LiYTl$_{2}$Zn$_{2}$SiP$_{6}$ [P$\bar{1}$] / ML-r²SCAN+rVV10 and r²SCAN / infrared intensity I$_{IR}$ of the strongest IR-active phonon 916 km/mol
BaSrSe₂O₈ [P1̄] / ML-r2SCAN / infrared intensity I$_{IR}$ of the strongest IR-active phonon 800 km/mol